# Learned estimates of DFT results for known or invented materials (not calculations)

1. Cu5 Ga2 S7 (C2, monoclinic): ML-DFT (r2SCAN) estimated bandgap energy 0.0 eV
2. BeN4 (P-1), (100) surface, from the bulk band edges: ML-DFT (r2SCAN) VBM depth below vacuum 5.9 eV
3. Tl(0001) on WSi2(001) (molybdenum disilicide structure): ML-r2SCAN+rVV10 (remark: this method failed a lab check) ideal work of separation (W_sep) 1.4 J/m^2
4. H6 Sr1 Th2 (Immm, orthorhombic), (0 1 0) facet: ML-DFT (r2SCAN) work function φ 2.0 eV
5. Rb2BaPu3O12 (P-1): ML-r2SCAN+U formation energy -2.5 eV per atom
6. Ca1 H4 O2 Y2 (I4/mmm, tetragonal): ML-r2SCAN, averaged at 300 K, over all directions average effective mass of holes 0.4 m₀
7. Mo1 O12 Sc2 Se3 (P-1, triclinic): ML-DFT (r2SCAN) high-frequency dielectric constant 3.9
8. In3 N1 Se4 (P3m1, trigonal): ML-r2SCAN+rVV10 formation energy -0.4 eV per atom
9. B1 gadolinium nitride: ML-DFT (r2SCAN) directionally averaged lattice thermal conductivity κ_l at 300 K for a monoisotopic composition (Peierls–Boltzmann equation, r2SCAN) 15 W m⁻¹ K⁻¹
10. ZrZn2 on Cd2SeTe(110): ML-DFT (r2SCAN) specific interfacial energy 0.3 J/m^2
11. manganese distannide (I4/mcm, tetragonal), neutral Sn vacancy defect, Sn-rich: ML-DFT (r2SCAN) ΔE_f 1.0 eV
12. cobalt in rhodium at 400 K: ML-DFT (r2SCAN) free energy change per solute atom on segregation from the bulk to grain boundaries -0.2 eV